Within ML-r²SCAN+U+rVV10, Cs4MnCl6 (space group P4/m, tetragonal) is found to have a bulk modulus K of 18.1 GPa.
Within ML-r²SCAN, Hf4CuSi4 on CdS(10-10) is found to have an interfacial energy per unit area (γ_int) of -0.01 J/m2.
Within ML-r²SCAN, CeIrPt2B (space group P4mm, tetragonal) is found to have a heat of formation of -0.85 eV per atom.
Within ML-r²SCAN, ZnAlPS (space group Pmm2) is found to have a hole eff. mass of 0.47 m_e.
Within ML-r²SCAN+rVV10, LiCa2Mg2AsP2(001) surface (space group I-4m2, tetragonal) is found to have a surface energy σ of 0.87 J/m2.
Cs2Pu3O8(TeO3)2 (space group P-1) was studied in ML-r²SCAN+U+rVV10, where its estimated band-gap energy equals 1.58 eV.
amorphous In37Si24Se39 was studied in ML-r²SCAN+rVV10 (remark: a learned potential made the glass), where its formation energy equals -0.30 eV per atom.
Fd-3m CoCr2O4(110) on Pnma YF3(101) was studied in ML-r²SCAN+rVV10 with HSE06 band edges, where its valence band offset (CoCr2O4 relative to YF3) equals 4.57 eV.
Within ML-r²SCAN+rVV10 with HSE06 band edges, Pbcn CaB2O4(001) on Ia-3 La2O3(110) is found to have a valence band offset (CaB2O4 relative to La2O3) of -1.15 eV.
YPdAu (space group P-62m, hexagonal) was studied in ML-r²SCAN, where its modulus of rigidity (G) equals 29.4 GPa.
YPd9Au3 (space group C2/m, monoclinic) was studied in ML-r²SCAN, where its plasma energy ħω_p equals 3.58 eV.
Within ML-DD-r²SCANH with spin-orbit coupling, Ni2CaTeO6 (space group P21/c, monoclinic) is found to have an estimated band-gap energy of 4.82 eV.